Estimates from a network trained on simulations.

ML-DFT (r2SCAN) predicts that AgBi4LaS12Sn2 (space group I-4m2) has a bulk modulus of 47.9 GPa. ML-r2SCAN+rVV10 gives LaZr3Zn5SbAs (space group Pm) a mean linear thermal expansion at 300 K of 11.6 ppm/K. ML-r2SCAN+rVV10 gives monolayer MoTe2 on Ti3C2Cl2 a unrelaxed work of separation of 0.26 J/m². ML-r2SCAN+rVV10 predicts that bilayer HfNBr (space group 59) (remark: this method failed a lab check) has a work of separation of 0.254 J/m². ML-r2SCAN+rVV10 gives ClFH2Li5NO (space group C2/m) a mean electron effective mass of 0.61 electron masses. ML-DFT (r2SCAN) predicts that a Mg2La/Ge(110) stack has an interface energy of -1.21 J/m². ML-r2SCAN and r2SCAN+rVV10 predicts that Br14I2Mg7Sr (space group P-1) has an electronic permittivity of 3.31. ML-DD-RSH-CAM gives K on Ba's site in BaB2Se4 (space group Cc) (remark: further charges may be stable) a transition level above valence band (0/-1) of 0.54 eV. ML-DFT (r2SCAN) gives FeInB glass (atomic ratio Fe:In:B = 55:19:26) (remark: a learned potential made the glass) a density of 7.29 g/cm³. ML-r2SCAN+rVV10 with HSE06 band edges predicts that terbium incorporated on the mercury sublattice in HgS (space group P3_221) (remark: further charges may be stable; 4f levels left out) has a transition level above valence band (+1/0) of 2.01 eV. ML-HSE06+D3 predicts that Pa2ReTaTe8 (space group Amm2) has a formation energy of -0.59 eV per atom. ML-DFT (r2SCAN) gives the (001) surface of Ti7Ga6Rh12Au14 (space group Pm) a work function of 4.78 eV. ML-r2SCAN+rVV10 predicts that a Ba2Hf3La6MgO18(10-14) slab (space group R-3) has a surface energy of 1.30 J/m². ML-hybrid DFT (HSE06) gives gallium on the silicon site in Ga4Mg2O18Si5 (space group Cccm) (remark: further charges may be stable) a transition level above valence band (0/-1) of 1.29 eV. ML-r2SCAN+rVV10 gives Pm-3m TiRe(111) on P21 Te2O5(100) (remark: this method failed a lab check) a work of separation of 4.37 J/m². ML-DFT (r2SCAN) gives Hf3Mo/a-HfO2 (remark: a learned potential made the glass) a unrelaxed work of separation of 3.74 J/m². ML-DFT (PBEsol) predicts that Cu2Zr (space group Imma) has a shear modulus of 45.1 GPa. ML-DFT (r2SCAN) predicts that the amorphous SiO2/HfO2 interface modified by an oxide layer of 50 at.% Te and 50 at.% Pm on a cation basis (remark: a learned potential made the glass; this method failed a lab check; the HfO2 is largely crystalline) has a threshold shift of -0.569 V. ML-DFT (r2SCAN) gives C3CdHf4 (space group P6_3/mmc) a bulk modulus of 165 GPa. ML-r2SCAN with HSE06's shift predicts that amorphous As14P86 (remark: a learned potential made the glass; this method failed a lab check) has an estimated Tauc gap of 1.53 eV. ML-hybrid DFT (HSE06) predicts that Rb2Ge2Se5 (space group P-43m) has an electronic permittivity of 4.19. ML-r2SCAN+rVV10 gives cubic TiW(111) [bcc (111)] grown on tetragonal BaMoO4(001) (remark: this method failed a lab check) a work of separation of 2.30 J/m². ML-hybrid DFT (HSE06) predicts that LaNb3O9 (space group P1) has an estimated band gap of 3.72 eV. ML-r2SCAN+rVV10 gives MgO2Sr (space group R-3m) a bulk modulus of 122 GPa. ML-r2SCAN+U gives AsF2FeNiO4 (space group Pm) a hole mass of 5.7 m_e. ML-DFT (r2SCAN) predicts that AlBr2La2 (space group Immm) has a plasma frequency of 2.57 eV. ML-r2SCAN0 gives F7PbY (space group P2_1) a static dielectric constant of 7.4. ML-DFT (r2SCAN) predicts that Ge4Sc2TeZn3 (space group P-4m2) has a bulk modulus of 76 GPa. ML-HSE06 + SOC predicts that the In0.1875Al0.8125As–In0.6875Ga0.3125As0.8125Sb0.1875 heterointerface on a (110) InP substrate (remark: this method failed a lab check) has an electron barrier from the first layer into the second of -0.79 eV. ML-r2SCAN+rVV10 predicts that a-Sb$_{44}$S$_{31}$Si$_{25}$ (remark: a learned potential made the glass) has a density of 3.98 g/cm³. ML-r2SCAN and r2SCAN+rVV10 gives CuORb (space group Cmcm) a static dielectric constant of 6.9. ML-DFT (r2SCAN) gives double perovskite Ca2O6SbSc a hole mass of 3.9 m_e.